Estimated by a model fitted to DFT

ferroelectric orthorhombic hafnia, oxygen-site carbon paired with a cobalt interstitial (C(O)–Co(i))
functional: estimated DFT-HSE06
remark: shallow levels aren't counted
(+3/+1) defect level above the top of the valence band: 2.59 eV

β-silicon nitride, silicon-site indium paired with silicon-site zinc (In(Si)–Zn(Si))
functional: estimated DFT-HSE06
binding energy of the complex (positive means attraction) for EF at the CBM: -1.25 eV

magnesium oxide, magnesium-site arsenic paired with magnesium-site scandium (As(Mg)–Sc(Mg))
functional: ML-DFT-HSE06
binding energy of the complex (positive means attraction) for As(Mg)′ + Sc(Mg)^• ⇌ (As(Mg)-Sc(Mg))^×: 0.81 eV

wurtzite GaN in P63mc, Si on N's site next to Sn on Ga's site
functional: ML-estimated DFT-HSE06
binding energy of the complex (positive means attraction) for Si(N)′ + Sn(Ga)^• ⇌ (Si(N)-Sn(Ga))^×: 0.86 eV

wurtzite AlN in P63mc, As on N's site next to Fe on Al's site
functional: estimated DFT-HSE06
binding energy of the complex (positive means attraction) for EF at the CBM: 0.52 eV

rhombohedral LaAlO3 in R-3c, Ag on Al's site next to Mo on La's site
functional: ML-predicted DFT-HSE06
binding energy of the complex (positive means attraction) for EF at midgap: 0.88 eV

4H-SiC in P63mc, Cl on C's site next to H on C's site
functional: estimated DFT-HSE06
binding energy of the complex (positive means attraction) for EF at the VBM: 0.15 eV

ZnTe in F-43m, Pt migration by the interstitial mechanism, zinc-blende, charge 0
functional: ML-DFT-r2SCAN
migration barrier: 0.58 eV

WS2 in P63/mmc, Cl migration by the interstitial mechanism, bulk 2H, charge +1
functional: ML-predicted DFT-r2SCAN
migration barrier: 0.9 eV

baddeleyite (zirconium dioxide), zirconium-site rhenium paired with oxygen-site sulfur (Re(Zr)–S(O))
functional: surrogate DFT-HSE06
remark: shallow levels aren't counted
(-1/-2) defect level above the top of the valence band: 4.68 eV

germanium, vanadium substitutional paired with a lithium interstitial
functional: ML-predicted DFT-HSE06
binding energy of the complex (positive means attraction) for vanadium(Ge)′ + Li(i)^• ⇌ (vanadium(Ge)-Li(i))^×: 0.59 eV

C-type yttria, yttrium-site hafnium paired with yttrium-site zinc (Hf(Y)–Zn(Y))
functional: surrogate DFT-HSE06
remark: shallow levels aren't counted
(-2/-3) defect level below the bottom of the conduction band: 0.1 eV

gallium phosphide, phosphorus-site fluorine paired with gallium-site germanium (F(P)–Ge(Ga))
functional: surrogate DFT-HSE06
binding energy of the complex (positive means attraction) for neutral pair from neutral constituents: 1.42 eV

bixbyite scandia, beryllium diffusing interstitially, q = +2
functional: ML-estimated DFT-r2SCAN
migration barrier: 1.84 eV

indium phosphide, phosphorus-site carbon paired with indium-site gallium (C(P)–Ga(In))
functional: ML-DFT-HSE06
binding energy of the complex (positive means attraction) for neutral pair from neutral constituents: -0.07 eV

bixbyite indium(III) oxide in Ia-3, vacant indium site paired with a carbon interstitial (Va(In)–C(i))
functional: ML-estimated DFT-HSE06
binding energy of the complex (positive means attraction) for neutral pair from neutral constituents: 5.73 eV

Si in Fd-3m, B migration by the vacancy mechanism, diamond-cubic, on Si's site, paired with a vacancy of Si, charge +1
functional: surrogate DFT-r2SCAN
migration barrier: 1.81 eV

cubic BAs in F-43m, Be on B's site next to Ca on B's site
functional: ML-estimated DFT-HSE06
binding energy of the complex (positive means attraction) for Be(B)′ + Ca(B)^• + h⁺ ⇌ (Be(B)-Ca(B))^•: 0.73 eV

hafnium silicate in I41/amd, oxygen-site chlorine paired with silicon-site zirconium (Cl(O)–Zr(Si))
functional: ML-estimated DFT-HSE06
remark: shallow levels aren't counted
(-2/-3) defect level above the top of the valence band: 6.89 eV

rutile germania, germanium-site nickel paired with germanium-site antimony (Ni(Ge)–Sb(Ge))
functional: ML-predicted DFT-HSE06
remark: shallow levels aren't counted
acceptor ionization energy (0/-1): 1.44 eV

α-aluminum oxide in R-3c, aluminum-site cadmium paired with interstitial oxygen (Cd(Al)–O(i))
functional: ML-DFT-HSE06
binding energy of the complex (positive means attraction) for Cd(Al)^× + O(i)^• ⇌ (Cd(Al)-O(i))^•: 0.75 eV

HZO in Pc, hafnium-site magnesium paired with oxygen-site phosphorus (Mg(Hf)–P(O)), long-range-ordered alloy
functional: surrogate DFT-HSE06
remark: shallow levels aren't counted
(-1/-3) defect level above the top of the valence band: 3.24 eV

NiSi2 in Fm-3m, S migration by the vacancy mechanism, fluorite-type, on Ni's site, paired with a vacancy of Ni
functional: surrogate DFT-r2SCAN
migration barrier: 2.65 eV

zircon-type ZrSiO4, silicon-site scandium paired with a nitrogen interstitial (Sc(Si)–N(i))
functional: ML-estimated DFT-HSE06
binding energy of the complex (positive means attraction) for Sc(Si)′ + N(i)^••• ⇌ (Sc(Si)-N(i))^••: 1.86 eV

β-gallium(III) oxide, strontium–vacancy pair moving on the gallium sublattice, q = -4
functional: ML-DFT-HSE06
migration barrier: 2.4 eV

wurtzite BeO in P63mc, interstitial Cu next to interstitial Cu
functional: surrogate DFT-HSE06
remark: shallow levels aren't counted
(+3/+2) defect level above the top of the valence band: 2.24 eV

zinc-blende SiGe in F-43m, Bi on Si's site next to F on Si's site, an ordered alloy
functional: ML-DFT-HSE06
binding energy of the complex (positive means attraction) for neutral pair from neutral constituents: 1.39 eV

rutile SnO$_{2}$, Re incorporated on the Sn sublattice neighboring Sb incorporated on the Sn sublattice
functional: estimated DFT-HSE06
binding energy of the complex (positive means attraction) for Re(Sn)^••• + Sb(Sn)^• ⇌ (Re(Sn)-Sb(Sn))^••••: -1 eV

2H-tungsten diselenide, tungsten-site indium paired with a fluorine interstitial (In(W)–F(i))
functional: estimated DFT-HSE06
remark: shallow levels aren't counted
(-1/-2) defect level above the top of the valence band: 0.62 eV

zincblende zinc sulphide, tungsten diffusing interstitially, q = +2
functional: estimated DFT-HSE06
migration barrier: 1.23 eV